Calculated results with some random noise added

- monoclinic HfO2, nearest-neighbour configuration of Nb substituting for Hf and an empty O lattice site: approximate HSE06 transition level for +3/+2 relative to the VBM 3.21 eV
- theta-Al2O3 [C2/m], vacancy on the oxygen site beside hafnium on the aluminum site: approximate HSE06 complex binding energy with E_F at mid-gap -0.14 eV
- HfZrO4 [Pc], nearest-neighbour configuration of an interstitial H atom and a vacancy on the O sublattice, an ordered alloy: approximate HSE06 binding energy of the complex formed via v_O(+2) + H_i(+1) → v_O–H_i(+3) -0.24 eV
- 4H-SiC [P63mc], Mg_Si-V_Si complex: approximate HSE06 (remark: Mg_Si–v_Si(+2) can rearrange into a lower defect; Mg_Si–v_Si can rearrange into a lower defect; at or just beyond a band edge in HSE06) (+2/+1) level measured from the valence band maximum 0.02 eV
- ZrN, Si_Zr–V_Zr pair, rock-salt: approximate r2SCAN (remark: The lowest form has the vacancy as far from the guest as the definition allows, so they may repel, and be kept together only by the definition) rate-limiting migration barrier (in all three dimensions) 2.23 eV
- monoclinic ZrO2, nearest-neighbor pair of the O vacancy and Sr in place of one Zr atom: approximate HSE06 transition level above valence band (0/-1) 4.5 eV
- silicon, C_Si-C_Si complex: approximate HSE06 binding energy (positive if they attract) (C_Si(0) + C_Si(0) + e⁻ → C_Si–C_Si(-1)) -0.84 eV
- α-quartz SiO2, nearest-neighbor pair of the Si vacancy and a Hf_Si substitution: approximate HSE06 (remark: Hf_Si–v_Si can rearrange into a lower defect) E_B (neutral) 2.87 eV
- GaN, interstitial Ca atoms, q = +2, wurtzite: approximate r2SCAN kinetic barrier to long-range diffusion (within the (0 0 1) plane) 1.74 eV
- rock-salt MgO, Ga on the Mg sublattice directly beside the Mg monovacancy: approximate HSE06 E_C − ε(+1/0) 6.08 eV
- YF3 [Pnma], migration of interstitial Mo, orthorhombic, charge +2, unpaired electrons: 2: approximate HSE06 kinetic barrier to long-range diffusion (along [0 1 0]) 1.61 eV
- GaAs, Zr on interstitial sites in the +1 charge state, zinc-blende, unpaired electrons: 3: approximate r2SCAN (remark: If the spin changes on the way, to 1 unpaired electrons, the barrier in r2SCAN could be as low as 1.26 eV) migration barrier (in all three dimensions) 1.36 eV
- InP [F-43m], W(i) with charge +1, zinc-blende, unpaired electrons: 1: approximate r2SCAN (remark: The search reached its limit of time before it had tried every likely hop, so a lower path is likelier than usual; If the spin changes on the way, to 3 unpaired electrons, the barrier in r2SCAN could be as low as 0.95 eV; If the spin changes on the way, to 3 unpaired electrons, the barrier in HSE06 could be as low as 0.78 eV) migration barrier (in all three dimensions) 1.06 eV
- wurtzite AlN [P63mc], Ti at a site normally held by Al with Hf at a site normally held by Al as its nearest neighbour: approximate HSE06 thermodynamic charge transition level (+2/+1) from the valence band 2.82 eV
- GaP [F-43m], vacancy-mediated As diffusion, zinc-blende, on P's site, paired with a vacancy of P, charge +1: approximate r2SCAN kinetic barrier to long-range diffusion (in all three dimensions) 2.83 eV
- bulk hexagonal BN, beryllium in place of one boron atom next to beryllium in place of one boron atom: approximate HSE06 binding energy of the complex formed via Be_B(-1) + Be_B(-1) → Be_B–Be_B(-2) -1.35 eV